Estimates for ideal, clean interfaces

HfMo2(110) (Fd-3m) grown on Cd(0001) (P6_3/mmc); estimated r2SCAN+rVV10; W_sep 2.69 J m-2
VTc(111) (Pm-3m) grown on LaNi2(100) (Fd-3m); estimated r2SCAN+rVV10; W_sep 3.72 J m-2
TaN(10-10) (P-6m2) grown on BaSb2O6(11-20) (P-31m); estimated r2SCAN+rVV10 (remark: this method failed a lab check: work of separation); W_sep 1.79 J m-2
TiO(20-1) (C2/m) grown on ZrRu(100) (Pm-3m); estimated r2SCAN+rVV10; W_sep 3.49 J m-2
R-3m TlBiS2(10-14) on I-42d CuInTe2(110); estimated r2SCAN+rVV10; W_sep 0.52 J m-2
Ir2P(100) (Fm-3m) grown on WC(11-20) (P-6m2); estimated r2SCAN+rVV10; W_sep 5.95 J m-2
YRh2(111) (Fd-3m) grown on LaZn(100) (Pm-3m); estimated r2SCAN+rVV10; W_sep 3.29 J m-2
Al(111) on YVO4(100) (zircon structure); estimated r2SCAN+rVV10 (remark: this method failed a lab check: a work of adhesion's change between two substrates); W_sep 0.86 J m-2
NbP(001) (I4_1md) grown on Ti2O3(01-12) (R-3c); estimated r2SCAN+rVV10; W_sep 2.7 J m-2
TiSi2(010) (Fddd) grown on CaCd2Sb2(10-11) (P-3m1); estimated r2SCAN+rVV10 (remark: this method failed a lab check: work of separation); W_sep 1.19 J m-2
Im-3m Na(111) on Pm-3m ScAl3(111); estimated r2SCAN+rVV10; W_sep 0.99 J m-2
Pt2Ge(10-10) (P-62m) grown on Co2FeAl(111) (Fm-3m); estimated r2SCAN+rVV10; W_sep 3.9 J m-2